Neural-network predictions for materials that may not exist:

1. NiP on c-BN(110): ML-r²SCAN interfacial energy per unit area (γ_int) 3.77 J/m^2
2. orthorhombic H₂SiCO (Cmc2₁), O vacancy: ML-DD-RSH-CAM (remark: further charges may be stable) ε(+/0) − Ev 2.96 eV
3. hexagonal Sc₂BiSe (P6̄m2): ML-HSE06 estimated energy gap 0.00 eV
4. monoclinic CaGa(HAsSr₄)(AsSr₄)·2H₂O(001) surface (P2₁): ML-r2SCAN+rVV10 IP 2.73 eV
5. PdO2 (P42/mnm): ML-r2SCAN+U me* 0.67 m_e
6. ScSnSbS5 (P-1), (001) surface, from the bulk band edges: ML-HSE06 IP 6.10 eV
7. triclinic Cd₂GaNiSbO₇ (P1̄): ML-r2SCAN+U me* 0.248 m_e
8. Au4CoSb (Pnma), (010) surface: ML-r²SCAN S adsorption energy (r2SCAN) -0.28 eV
9. bilayer of PtFeTe₃: ML-r2SCAN+rVV10 (remark: this method failed a lab check) ideal work of separation 0.454 J/m^2
10. PdHg (Pm-3m), (111) surface: ML-r²SCAN WF 4.58 eV
11. Bi/GaSb (110) interface: ML-r²SCAN interfacial energy per unit area (γ_int) 0.46 J/m^2
12. tetragonal Cu₃VO₄ (P4/nmm), temperature: 300: ML-r²SCAN isotopically pure average lattice thermal conductivity at room temperature (r2SCAN, BTE) 2.68 W m-1 K-1
13. 1L-WSSe (S side down) in contact with Ti₂CCl₂: ML-r2SCAN+rVV10 ideal work of separation (unrelaxed) 0.29 J/m^2
14. Th5C4N (C2/m), (101) surface: an ML model of the study of adsorption in HSE06 (starting from r2SCAN's structures) O adsorption energy (HSE06) -1.91 eV
15. Sr2TmInSe5 (Cmc21), Tm vacancy: ML-HSE06 (remark: further charges may be stable; 4f levels left out) acceptor ionization energy (0/-) 0.76 eV
16. tetragonal AgCuZnGeTe₄ (I4̄), temperature: 300: ML-r2SCAN+rVV10 isotopically pure average lattice thermal conductivity at room temperature (r2SCAN, BTE) 3.4 W m-1 K-1